Estimates, from a fitted model

Columns: ML-estimated band gap energy [electron-volts]; ML-estimated Debye temperature θ_D [K]; ML-estimated coefficient of thermal conductivity [W/(cm K)]
Cd(SbSe2)2: 1.14, 164, 0.0075
ZrBr2.91F0.09 (P6_3/mcm, #193): 1.03, 148, 0.0141
Li0.04K0.96F: 10.43, 330, 0.0409
CuOPrTe: 2.30, 234, 0.0219
Yb0.7Ge0.3Sb2S4: 1.16, 222, 0.0083
AgHfB0.75In0.25S4: 2.08, 222, 0.0090
Tl3Zn10Ag9Te8Se8: 1.12, 174, 0.00443
AsCa2O5Sb: 3.41, 321, 0.0191
Cd2In2Se5: 1.75, 175, 0.0151
KZn4As2.8Sb0.2: 0.82, 224, 0.0147
Cl9Nd7Se6: 2.63, 249, 0.0131
Al1.9Ga0.1O3 (R-3c, #167): 8.49, 985, 0.171
AgGaGeTe4: 0.85, 180, 0.0106
CsIn0.53W1.47O6 (Fd-3m, #227): 4.17, 247, 0.0149
In0.05Fe0.95Br3O9: 2.50, 263, 0.0235
Zn0.7Ni0.3F2 (Pnma): 6.41, 429, 0.0387